Estimates, from a fitted model

For each compound: ML-estimated band gap [eV]; ML-estimated bulk modulus [GPa]; ML-estimated linear thermal expansion coefficient [10⁻⁶/K]
Sn0.12Ca0.88Se: 2.74 52 16.0
Ge0.92In0.08Te: 0.69 36.2 15.5
KNd0.8Lu1.2Ag3Te5 (No. 63): 1.15 37.5 17.6
In0.1Ga0.9As: 1.26 72 6.4
NaZn2BCl2O3: 6.17 30.6 16.1
K2P4O11: 7.54 29.6 23.2
RbTlV2O6: 2.60 31.5 17.8
GdInFe2O6: 1.89 177 9.2
Ca3Sc6Te12WS2: 0.74 47.0 14.2
KSmPSe4: 2.28 23.6 21.0
NaCrGe2O5.4Te0.6: 2.32 81 10.9
K2Al15Te24Au7: 1.61 30.2 14.2
K2CdLa2Y6S14: 2.56 57 12.0
MgBaGeSe4: 2.48 30.2 13.8
Bi2ZnRb2Se5: 1.26 24.3 21.3
Mn2SeS: 2.92 52 7.3